Machine-learning estimates, not calculations

| compound | theory | remark | work of separation [J/m2] |
|---|---|---|---|
| LaPO4 (001)–AgMg (110) interface | surrogate r²SCAN+rVV10 | this method failed a lab check: a work of adhesion's change between two substrates | 0.76 |
| Fm-3m Au(111) on P-6m2 ZrTe(11-20) | surrogate r²SCAN+rVV10 | - | 1.84 |
| film of KMgF3 (110) on Ga2Se3 (010) | surrogate r²SCAN+rVV10 | - | 0.65 |
| P63/mmc AuSn(0001) on Pm-3n Nb3Au(100) | surrogate r²SCAN+rVV10 | - | 3.37 |
| film of MgAg (100) on monoclinic MoO2 (100) | surrogate r²SCAN+rVV10 | - | 2 |
| film of SrSn2As2 (0001) on PtSe2 (0001) | surrogate r²SCAN+rVV10 | - | 0.37 |
| film of Ta3B2 (100) on Ta2C (01-11) | surrogate r²SCAN+rVV10 | - | 4.42 |
| film of TiAl (101) on Y3Ge5 (011) | surrogate r²SCAN+rVV10 | - | 2.52 |
| Co(0001) on LaAlO3(11−20) (rhombohedral perovskite structure) | surrogate r²SCAN+rVV10 | this method failed a lab check: a work of adhesion's change between two substrates | 1.36 |
| film of Zr3Te (110) on Pd3Sn (110) | surrogate r²SCAN+rVV10 | - | 4.59 |
| P63/mmc Pr(0001) on P-421m AgYTe2(100) | surrogate r²SCAN+rVV10 | this method failed a lab check: work of separation | 1.48 |
| P4/mmm CuAu(001) on Pnma NiGe(101) | surrogate r²SCAN+rVV10 | - | 3.12 |
| film of PrBr3 (10-11) on HfS3 (001) | surrogate r²SCAN+rVV10 | - | 0.18 |
| film of Ag2SiS3 (001) on BaCl2 (100) | surrogate r²SCAN+rVV10 | - | 0.41 |
| film of Ta2Se3 (10-1) on CdF2 (111) | surrogate r²SCAN+rVV10 | this method failed a lab check: work of separation | 0.73 |
| Pm-3m LaZn(100) on Cmc21 Mg2PN3(100) | surrogate r²SCAN+rVV10 | this method failed a lab check: work of separation | 1.68 |
| film of K2Se3 (110) on Li2Se (111) | surrogate r²SCAN+rVV10 | - | 0.25 |
| film of YB12 (100) on Pd7Se2 (10-1) | surrogate r²SCAN+rVV10 | - | 2.85 |
| Pm-3m CuAu3(110) on Fm-3m Ca(111) | surrogate r²SCAN+rVV10 | - | 2.85 |
| film of PrB6 (111) on Ti2AlN (0001) | surrogate r²SCAN+rVV10 | - | 4.06 |
| film of PaAs2 (001) on SiC (100) (F-43m) | surrogate r²SCAN+rVV10 | this method failed a lab check: work of separation | 2.95 |
| film of CuGaSe2 (101) on MgCl2 (0001) | surrogate r²SCAN+rVV10 | - | 0.15 |
| film of Ni (111) on NdPt2 (111) | surrogate r²SCAN+rVV10 | - | 3.47 |
| film of Ni2Si (001) on Na (110) | surrogate r²SCAN+rVV10 | - | 1.65 |
| film of SiTe2 (10-10) on V2AlC (0001) | surrogate r²SCAN+rVV10 | - | 3.16 |
| film of AlSb (111)B on NaNO3 (0001) | surrogate r²SCAN+rVV10 | - | 0.4 |
| film of WSi2 (110) on RbTbS2 (10-11) | surrogate r²SCAN+rVV10 | this method failed a lab check: work of separation | 0.79 |
| film of WTe2 (001) on Ti6Ge5 (011) | surrogate r²SCAN+rVV10 | - | 1.26 |
| film of MgPd (110) on Cs (110) | surrogate r²SCAN+rVV10 | - | 0.77 |
| film of TaMoN (001) on Co2FeAl (111) | surrogate r²SCAN+rVV10 | - | 2.48 |
| film of YbIn (111) on Mg2Sn (111) | surrogate r²SCAN+rVV10 | this method failed a lab check: work of separation | 1.32 |
| film of TiTc (100) on SmRh (100) | surrogate r²SCAN+rVV10 | - | 4.75 |